Predictions of a model fitted to DFT for possibly hypothetical materials.

1. amorphous 35.8Al2O3-26.8La2O3-19.5SiO2-17.9MgO (mol%): ML-r²SCAN (remark: a learned potential made the glass) predicted bandgap with tail states 4.18 eV
2. amorphous As40Sb5Ge11Se31Te13: ML-HSE06 (remark: a learned potential made the glass) predicted band gap (tail states excluded) 1.76 eV
3. amorphous Mg56Al32Ta12 oxide: ML-HSE06 (remark: a learned potential made the glass) predicted bandgap with tail states 4.96 eV
4. amorphous Si0.44La0.28Al0.28O1.474N0.164: ML-r²SCAN (remark: a learned potential made the glass) predicted bandgap with tail states 3.69 eV
5. amorphous As58Sb42: ML-HSE06 (remark: a learned potential made the glass) predicted band gap (tail states excluded) 1.36 eV
6. amorphous S oxide: ML-HSE06 (remark: a learned potential made the glass) predicted bandgap with tail states 5.24 eV
7. amorphous 57SiO2-37MgO-6TiO2 (mol%): ML-r²SCAN (remark: a learned potential made the glass) predicted bandgap with tail states 3.29 eV
8. amorphous Sb77Ta23 oxynitride with 18% N: ML-HSE06 (remark: a learned potential made the glass) predicted bandgap with tail states 3.05 eV
9. amorphous Si49Y34Ta17 oxide: ML-HSE06 (remark: a learned potential made the glass) predicted bandgap with tail states 5.30 eV
10. amorphous Ga54Ti24Sr22 oxide: ML-r²SCAN (remark: a learned potential made the glass) predicted bandgap with tail states 3.49 eV
11. amorphous 67.4TiO2-18.2SrO-7Sc2O3-7.5SiO2 (mol%): ML-HSE06 (remark: a learned potential made the glass) predicted bandgap with tail states 4.27 eV
12. amorphous Si0.5La0.44Ti0.06O0.965N0.543: ML-HSE06 (remark: a learned potential made the glass) predicted bandgap with tail states 3.74 eV
13. amorphous Ge42S40Se18: ML-HSE06 (remark: a learned potential made the glass) predicted band gap (tail states excluded) 2.36 eV
14. amorphous Ta0.62Si0.38O1.949N0.241: ML-r²SCAN (remark: a learned potential made the glass) predicted bandgap with tail states 3.05 eV
15. amorphous Si0.59Sr0.22Ta0.19O1.141N0.489: ML-r²SCAN (remark: a learned potential made the glass) predicted bandgap with tail states 2.81 eV
16. amorphous As17Te83: ML-HSE06 (remark: a learned potential made the glass) predicted band gap (tail states excluded) 1.16 eV
17. amorphous Ge18Ga39S43: ML-HSE06 (remark: a learned potential made the glass) predicted band gap (tail states excluded) 2.31 eV
18. amorphous Sb79Sc21 oxynitride with 19% N: ML-r²SCAN (remark: a learned potential made the glass) predicted bandgap with tail states 2.29 eV
19. amorphous Ge32Si68: ML-r²SCAN+D3 (remark: a learned potential made the glass) predicted band gap (tail states excluded) 1.69 eV
20. amorphous Si75Ti25 oxynitride with 11% N: ML-r²SCAN (remark: a learned potential made the glass) predicted bandgap with tail states 2.48 eV
21. amorphous Si51Sr27Y22 oxide: ML-HSE06 (remark: a learned potential made the glass) predicted bandgap with tail states 5.51 eV
22. amorphous Y0.65Si0.27Al0.08O0.869N0.511: ML-HSE06 (remark: a learned potential made the glass) predicted bandgap with tail states 3.87 eV
23. amorphous Ga20As13S50Se17: ML-r²SCAN+D3 (remark: a learned potential made the glass) predicted band gap (tail states excluded) 1.69 eV
24. amorphous As21Ga3S76: ML-HSE06 (remark: a learned potential made the glass) predicted band gap (tail states excluded) 2.70 eV